These calculated values have been blurred a little, so none is exact

According to approximate HSE06, an empty C lattice site next to O on the C sublattice in 3C-SiC [F-43m] has a binding energy (positive if they attract) (O_C(+2) + v_C(+1) → O_C–v_C(+3)) of -0.12 eV.
According to approximate HSE06, the Si_Hf-F_i pair in monoclinic HfO2 (remark: Si_Hf–F_i can rearrange into a lower defect; F_i can rearrange into a lower defect) has a binding energy with the Fermi level at mid-gap of 1.05 eV.
According to approximate HSE06, the Sc_Ga substitutional defect directly beside an empty Ga lattice site in wurtzite GaN (remark: Sc_Ga–v_Ga can rearrange into a lower defect) has a binding energy with the Fermi level at the valence band's top of -0.25 eV.
According to approximate HSE06, a vacancy of O next to a vacancy of O in hafnon, HfSiO4 has a transition level above valence band (+4/+2) of 3.27 eV.
According to approximate HSE06, Ga substituting for Al immediately neighbouring the N-on-O substitution in θ-Al2O3 has an energy lowering upon pairing, Ga_Al(0) + N_O(+3) → Ga_Al–N_O(+3) of -0.76 eV.
At the approximate HSE06 level, the Al_Zr substitutional defect and Cl substituting for O on neighbouring sites in monoclinic ZrO2 shows a binding energy of the -1 complex of 1.65 eV.